| Compound | Symmetry | Theory | Result |
|---|---|---|---|
| Mg3U2In4Pd3O21 | I4/mmm | ML-HSE06 hybrid DFT | high-frequency relative permittivity 5.07 |
| trigonal Cs$_3$V$_5$O$_{14}$ | P31m | ML-r2SCAN meta-GGA | high-frequency relative permittivity 3.87 |
| Pb7Hf3O20 | Cmmm | ML-r2SCAN meta-GGA | high-frequency relative permittivity 5.75 |
| triclinic Ba$_2$B$_2$O$_5$ (barium pyroborate) | P$\bar{1}$ | ML-HSE06 hybrid DFT | high-frequency relative permittivity 2.73 |
| tetragonal K$_3$SiAs$_3$O$_{10}$ | P4$_2$/n | ML-r2SCAN meta-GGA | electronic dielectric permittivity ε$_{el}$ (r2SCAN meta-GGA) 2.60 |
| triclinic BaGa$_2$SeS$_6$ | P1 | ML-HSE06 hybrid DFT | high-frequency relative permittivity 5.31 |
| monoclinic La$_2$MgMnAlS$_7$ | P2$_1$ | ML-r2SCAN meta-GGA | high-frequency relative permittivity 7.71 |
| InF3 | C2/m | ML-r²SCAN and r²SCAN+rVV10 | high-frequency relative permittivity 2.12 |
| monoclinic YSiBO$_5$ | C2/c | ML-r2SCAN meta-GGA | electronic dielectric permittivity ε$_{el}$ (r2SCAN meta-GGA) 3.30 |
| monoclinic Cd$_2$Hf$_3$O$_8$ | C2/m | ML-r2SCAN meta-GGA | electronic dielectric permittivity ε$_{el}$ (r2SCAN meta-GGA) 4.03 |
| Ba2NpF8 | C2/m | ML-r2SCAN meta-GGA | electronic dielectric permittivity ε$_{el}$ (r2SCAN meta-GGA) 2.50 |
| trigonal Sr$_9$Mg$_3$Te$_4$O$_{20}$ | P$\bar{3}$ | ML-HSE06 hybrid DFT | high-frequency relative permittivity 3.59 |
| Li5NbGeO6 | P3m1 | ML-HSE06 hybrid DFT | high-frequency relative permittivity 3.89 |
| orthorhombic Rb$_2$SiP$_2$ | Ibam | ML-r²SCAN and r²SCAN+rVV10 | high-frequency relative permittivity 5.04 |
| tetragonal Zr$_3$SnO$_8$ | I$\bar{4}$2m | ML-r²SCANh | high-frequency relative permittivity 4.71 |
| monoclinic Cs$_5$Sb$_6$MoCl$_{27}$ | P2$_1$/c | ML-r2SCAN meta-GGA | electronic dielectric permittivity ε$_{el}$ (r2SCAN meta-GGA) 3.65 |